Calculated results with some random noise added

formula  space group  system  functional  remark  result
HfZrO4  Pc, monoclinic  complex formed by a F-on-O substitution and a Mg-on-Hf substitution, ordered alloy  approximate HSE06  the host may rearrange around F_O–Mg_Hf(+1)  transition level below conduction band (+1/-1) 4.7 eV
sinoite (Si2N2O)  -  complex formed by an Al-on-Si substitution and a P-on-Si substitution  approximate HSE06  -  binding energy (positive if they attract) (Al_Si(0) + P_Si(+1) → Al_Si–P_Si(+1)) 0.71 eV
monoclinic HfO2  -  complex formed by a Sr-on-Hf substitution and a Ti-on-Hf substitution  approximate HSE06  -  transition level above valence band (-2/-3) 4.08 eV
θ-Al2O3  C2/m, monoclinic  Hf-on-Al substitution  approximate HSE06  -  transition level above valence band (0/-1) 6.27 eV
4H-SiC  P63mc  As on Si's site next to interstitial N  approximate HSE06  N_i can rearrange into a lower defect  binding energy (positive if they attract) (Fermi level at mid-gap) 0.01 eV
alpha-GaN  -  complex formed by an Al-on-Ga substitution and a Cd-on-Ga substitution  approximate HSE06  -  binding energy (positive if they attract) (Al_Ga(0) + Cd_Ga(-1) → Al_Ga–Cd_Ga(-1)) 0.26 eV
low quartz (SiO2)  -  complex formed by a Mg-on-Si substitution and the H interstitial  approximate HSE06  Mg_Si–H_i(-3) is lower with its parts further apart; the host may rearrange around Mg_Si–H_i(-3); Mg_Si–H_i(-3) may not be converged  binding energy (positive if they attract) (Mg_Si(-2) + H_i(-1) → Mg_Si–H_i(-3)) -1.48 eV
zinc-blende GaAs  F-43m  B on Ga's site next to Te on As's site  approximate HSE06  -  binding energy (positive if they attract) (Fermi level at mid-gap) -0.43 eV
monoclinic ZrO2  -  complex formed by an Al-on-Zr substitution and a C-on-O substitution  approximate HSE06  -  transition level above valence band (+3/+2) 2.71 eV
β-Ga2O3  C2/m, monoclinic  complex formed by a Li-on-Ga substitution and the Li interstitial  approximate HSE06  -  transition level above valence band (0/-1) 0.4 eV
cubic diamond (C)  -  substitutional S impurity  approximate HSE06  -  transition level above valence band (0/-1) 4.97 eV
2H-MoS2  -  complex formed by a Re-on-Mo substitution and a Se-on-S substitution  approximate HSE06  the donor level of Re_Mo is probably too deep  binding energy (positive if they attract) (Fermi level at the conduction band's bottom) -0.07 eV
2H-AlN  -  complex formed by a Hf-on-Al substitution and a Zr-on-Al substitution  approximate HSE06  -  transition level below conduction band (+1/0) 1.57 eV
ZnTe  F-43m, cubic  diffusion of the Se(Te)-V(Te) complex, zinc-blende, q=+2  approximate r2SCAN  -  migration barrier (in all three dimensions) 1.54 eV
diamond cubic Si  Fd-3m, cubic  complex formed by a substitutional Al impurity and a substitutional Ga impurity  approximate HSE06  -  transition level above valence band (0/-1) 0.8 eV
zinc-blende InP  F-43m, cubic  complex formed by a N-on-P substitution and the In vacancy  approximate HSE06  N_P–v_In can rearrange into a lower defect  transition level above valence band (-2/-3) 0.83 eV